We used a machine-learned model to estimate what the named method would give for every value below; these are not calculations or measurements. Some random noise has been added.

For the interface between Tl(0001) and V-terminated VB2(0001) containing an amount of B equivalent to 0.57 ML (remark: not checked against measurements), the relaxed separation work at the surrogate DFT (r2SCAN) level of theory is 1.76 J/m2.
The surrogate DFT (r2SCAN) value of the work of separation (relaxed, with the impurity staying on whichever surface gives the lower energy) for the TiN(001)/Al-terminated Ti2AlC(0001) interface with 1.2e15 atoms/cm² of O (remark: not checked against measurements) is 0.34 J/m2.
Note on Mo(110) on Mo-terminated SrMoO3(001) with 6.4 F atoms per square nanometre trapped beneath the film (remark: this method has passed no lab check, and failed one on pairs that react): relaxed film-substrate work of separation with surrogate r2SCAN+rVV10 is 1.37 J/m2.
Within the surrogate r2SCAN+rVV10 approximation, the relaxed adhesion energy (work per area to split the interface, minimized over which surface keeps the impurity) for the Nb(110)/MgO(001) interface after the addition of H at an areal density of 5.7 nm^-2 (remark: this method failed a lab check: a work of adhesion's change between two substrates) takes the value 0.6 J/m2.
The surrogate r2SCAN+rVV10 data give the relaxed work of adhesion for the Ti(0001)/ScN(001) interface with H at a dose of 6.9e14 cm^-2 (remark: this method failed its lab check) as 2.87 J/m2.
As for an overlayer of Pb(111) on B-terminated TaB2(0001) with an amount of C equivalent to 1.14 ML at the buried interface (remark: this method has passed no lab check, and failed one on pairs that react), the interfacial work of separation with surrogate r2SCAN+rVV10 comes out at 0.64 J/m2.
